Formula & Space group & System & Theory & Result \\
\hline
Ag2HgSnTe4 & I-4 & (100) surface & ML-RPBE & RPBE ΔE_ads(*N) 2.10 eV \\
Cs2Th2As3(0001) slab & R-3m, #166 & - & ML-RPBE & RPBE ΔE_ads(*H) -0.07 eV \\
GeO2(110) slab & P42/mnm, #136 & - & an ML model of the study of adsorption in HSE06 (starting from r2SCAN's structures) & OH adsorption energy (HSE06) 1.84 eV \\
Rh2Ag(10-10) slab & P-3m1, #164 & - & ML-RPBE & RPBE ΔE_ads(*H) -0.35 eV \\
Ga2Sn4Ge3B6(011) slab & Immm, #71 & - & ML-RPBE & RPBE Ead(CO) -0.57 eV \\
ReIrAl3(201) slab & P4/mmm, #123 & - & ML-RPBE & RPBE Ead(CO) -2.06 eV \\
Cr5Se4 & I4/m & (110) surface & ML-RPBE & RPBE Ead(OH) -0.14 eV \\
ZrPd5Si(001) slab & P4/mmm, #123 & - & ML-RPBE & RPBE ΔE_ads(*H) -0.26 eV \\
Cs4GaPtAs4(001) slab & Amm2, #38 & - & an ML model of the study of adsorption in HSE06+D4 (starting from r2SCAN's structures) & CO adsorption energy (HSE06+D4) -0.55 eV \\
Pa2NbCo3O12(31-1) slab & C2/m, #12 & - & an ML model of the study of adsorption in HSE06+D4 (starting from r2SCAN's structures) & energy change on oxygen adsorption using the HSE06 hybrid functional with Grimme's D4 dispersion 2.45 eV \\
GaNb4Te8(11-20) slab & R3m, #160 & - & an ML model of the study of adsorption in HSE06 (starting from r2SCAN's structures) & CO adsorption energy (HSE06) -1.56 eV \\
K2MnP2O7(101) slab & P21/c, #14 & - & an ML model of the study of adsorption in HSE06+D4 (starting from r2SCAN's structures) & energy change on hydrogen adsorption using the HSE06 hybrid functional with Grimme's D4 dispersion 0.92 eV \\
MgV4Ru5(112) slab & P4/mmm, #123 & - & ML-r²SCAN & HCOO adsorption energy (r2SCAN) -3.22 eV \\
ZrTi2C3(01-12) slab & P-3m1, #164 & - & ML-RPBE & RPBE Ead(CO) -1.18 eV \\
ZrBeSi(11-20) slab & P63/mmc, #194 & - & ML-RPBE & RPBE ΔE_ads(*N) -1.80 eV \\
YC8(110) slab & I4/mmm, #139 & - & ML-RPBE & RPBE ΔE_ads(*N) -0.11 eV \\
NiIn3(103) slab & P42/mnm, #136 & - & ML-RPBE & RPBE Ead(CH3) 1.00 eV \\
La4Y2Mg23Bi(110) slab & Pmm2, #25 & - & ML-r²SCAN & fluorine adsorption energy calculated with the r²SCAN functional -2.82 eV \\
ScCoB2(100) slab & Cmcm, #63 & - & ML-RPBE & RPBE ΔE_ads(*H) -0.92 eV \\
Ti4Pd(110) slab & I4/mmm, #139 & - & ML-r²SCAN & H2O adsorption energy (r2SCAN) -1.13 eV \\
CuPtBe2 & Fm-3m & (110) surface & an ML model of the study of adsorption in HSE06+D4 (starting from r2SCAN's structures) & energy change on oxygen adsorption using the HSE06 hybrid functional with Grimme's D4 dispersion -1.44 eV \\
Nd2YAl4(001) slab & Immm, #71 & - & ML-RPBE & RPBE ΔE_ads(*S) -2.56 eV \\
RuFe3(112) slab & I4/mmm, #139 & - & ML-RPBE & RPBE ΔE_ads(*H) -0.57 eV \\
YbPtBiGa(301) slab & Pnma, #62 & - & ML-RPBE & RPBE ΔE_ads(*H) -0.16 eV \\
Ta4MoFe3 & I-4 & (100) surface & ML-RPBE & RPBE ΔE_ads(*O) -2.32 eV \\
NaYSnO4(010) slab & Pnma, #62 & - & ML-RPBE & RPBE ΔE_ads(*H) -0.07 eV \\
Mn9Se8(113) slab & P-4m2, #115 & - & ML-RPBE & RPBE ΔE_ads(*O) 0.66 eV \\
PdAgZn & Imm2 & (110) surface & ML-RPBE & RPBE Ead(OH) 0.44 eV \\
MoGaAl(001) slab & Amm2, #38 & - & ML-r²SCAN & COOH adsorption energy (r2SCAN) -1.50 eV \\
BiNi3 & Pm-3m & (110) surface & ML-RPBE & RPBE ΔE_ads(*N) 0.11 eV \\
Pd2Cu3Hg2 & Cmmm & (201) surface & an ML model of the study of adsorption in HSE06+D4 (starting from r2SCAN's structures) & energy change on oxygen adsorption using the HSE06 hybrid functional with Grimme's D4 dispersion 1.57 eV \\
SrBe2Cu9(0001) slab & R-3m, #166 & - & an ML model of the study of adsorption in HSE06+D4 (starting from r2SCAN's structures) & energy change on hydrogen adsorption using the HSE06 hybrid functional with Grimme's D4 dispersion -0.61 eV \\